Estimates, from a fitted model

Columns: ML-estimated volume per atom [Å³]; ML-estimated thermal expansion coefficient [10⁻⁶/K]
Li3ScSe2 (#136) 17.41 23
Nd4InTe9Sb (P43212) 31.6 15
FeGe3C8S7As5 24.2 14
MgZrAs2O8 12.83 4.6
CaPdH3 10.20 18
Li2CoSeS 17.16 19
RbNbOBr4 29.2 34
H6Ge3O9 9.24 16
NaHo3S4 (#62) 21.4 16
Dy2Mo3H2S2O17 12.93 13
Sr1.94Mn0.06WO5 13.73 11
Mn2VCr 12.37 14
LiGaCo6H12C7 8.03 18
Bi4Sn2S3O7 (#141) 16.75 12
Ba2CeGd2O7 16.83 9
CaH10S2O8 10.03 27